Formula & Case & Theory & Remark & Transition level above valence band (+1/0) [eV] \\
\hline
monoclinic SrAl$_2$O$_4$ & Mg at the Al position ($\mathrm{Mg_{Al}}$) & ML-r²SCAN with HSE06 band edges & further charges may be stable & 0.7 \\